Ta$_9$Nb$_{12}$In$_4$Au$_6$ [P4/mmm, #123] by ML-r²SCAN -> permittivity at 633 nm (ε2) 24.6